Estimated by a model fitted to DFT

film of FeNi$_{3}$(111) [Pm-3m] on Ru$_{4}$Si$_{3}$(010) [Pnma]
functional: ML-estimated r²SCAN+rVV10
work of separation: 4.35 J/m²

Ag(001) in contact with ZnWO$_{4}$(010)
functional: ML-estimated r²SCAN+rVV10
remark: this method failed a lab check: a work of adhesion's change between two substrates
work of separation: 0.69 J/m²

I41md TaAs(103) on Fm-3m LaMg3(110)
functional: ML-estimated r²SCAN+rVV10
work of separation: 2.18 J/m²

Sr(111) in contact with CoSi$_{2}$(111)
functional: ML-estimated r²SCAN+rVV10
remark: this method has passed no lab check, and failed one on pairs that react
work of separation: 2.21 J/m²

film of Rb$_{2}$Te(110) [Fm-3m] on As$_{2}$Se$_{3}$(010) [P2$_{1}$/c]
functional: ML-estimated r²SCAN+rVV10
work of separation: 0.35 J/m²

film of Nb$_{5}$Se$_{4}$(110) [I4/m] on RbBr(100) [Fm-3m]
functional: ML-estimated r²SCAN+rVV10
remark: this method failed a lab check: work of separation
work of separation: 0.34 J/m²

film of CaZn$_{2}$As$_{2}$(0001) [P-3m1] on RbErO$_{2}$(0001) [R-3m]
functional: ML-estimated r²SCAN+rVV10
work of separation: 0.27 J/m²

film of Bi$_{2}$O$_{2}$S(110) [Pnnm] on BP(111)A [F-43m]
functional: ML-estimated r²SCAN+rVV10
work of separation: 0.8 J/m²

film of CsH(110) [Fm-3m] on AlSb(110) [F-43m]
functional: ML-estimated r²SCAN+rVV10
work of separation: 1.17 J/m²

Na(110) in contact with zinc blende-type SiC(110)
functional: ML-estimated r²SCAN+rVV10
remark: this method failed its lab check
work of separation: 1.17 J/m²

film of Yb(111) [Fm-3m] on CaCN$_{2}$(11-20) [R-3m]
functional: ML-estimated r²SCAN+rVV10
remark: this method failed a lab check: work of separation
work of separation: 0.98 J/m²

film of Na$_{3}$As(10-10) [P6$_{3}$/mmc] on MgTiO$_{3}$(0001) [R-3]
functional: ML-estimated r²SCAN+rVV10
work of separation: 1.49 J/m²

Cmce Ga(001) on P-3m1 Ag2BaS2(0001)
functional: ML-estimated r²SCAN+rVV10
remark: this method failed a lab check: work of separation
work of separation: 1.17 J/m²

film of Sr$_{3}$V$_{2}$O$_{8}$(01-15) [R-3m] on SnO(001) [P4/nmm]
functional: ML-estimated r²SCAN+rVV10
work of separation: 0.4 J/m²

film of BeTe(100) [F-43m] on Al$_{2}$O$_{3}$(100) [C2/m]
functional: ML-estimated r²SCAN+rVV10
work of separation: 0.91 J/m²

film of Ti$_{5}$Si$_{4}$(001) [P4$_{1}$2$_{1}$2] on KAs(001) [P2$_{1}$2$_{1}$2$_{1}$]
functional: ML-estimated r²SCAN+rVV10
remark: this method failed a lab check: work of separation
work of separation: 1.09 J/m²

film of Ta$_{3}$Al$_{2}$C(100) [P4$_{1}$32] on ZrN(100) [Fm-3m]
functional: ML-estimated r²SCAN+rVV10
work of separation: 3.5 J/m²

film of Zr$_{3}$Te(100) [I-4] on ZnSb(100) [Pbca]
functional: ML-estimated r²SCAN+rVV10
remark: this method failed a lab check: work of separation
work of separation: 2.07 J/m²

F-43m ZnS(110) on R-3m Sr3P2O8(01-15)
functional: ML-estimated r²SCAN+rVV10
work of separation: 0.73 J/m²

film of PrH$_{2}$(110) [Fm-3m] on BaO$_{2}$(001) [I4/mmm]
functional: ML-estimated r²SCAN+rVV10
remark: this method failed a lab check: work of separation
work of separation: 2.73 J/m²

Fm-3m Cu(100) on Pmmn Cu3Sn(001)
functional: ML-estimated r²SCAN+rVV10
work of separation: 2.47 J/m²

film of Mg$_{2}$Si(111) [Fm-3m] on AlAs(110) [F-43m]
functional: ML-estimated r²SCAN+rVV10
work of separation: 0.77 J/m²

film of K$_{2}$HgO$_{2}$(001) [I4/mmm] on YN(100) [Fm-3m]
functional: ML-estimated r²SCAN+rVV10
work of separation: 0.48 J/m²

film of Ge$_{2}$As$_{2}$Te$_{5}$(0001) [P-3m1] on Ba$_{2}$ZrS$_{4}$(001) [I4/mmm]
functional: ML-estimated r²SCAN+rVV10
work of separation: 0.39 J/m²